{"compound": "LaNb3O6", "space_group": "P1", "method": "ML-HSE06, of the electrons alone, at long wavelengths", "n_max − n_min": 1.05}
{"compound": "Sr3Zr4Nb3ZnInO21", "space_group": "P1, triclinic", "method": "ML-r²SCAN", "n_max − n_min": 0.08}
{"compound": "Be2SSe", "space_group": "I-42d", "method": "ML-HSE", "n_max − n_min": 0.00}
{"compound": "Li2Eu2Ti3O10", "space_group": "I-4m2, tetragonal", "method": "ML-r²SCAN", "n_max − n_min": 0.08}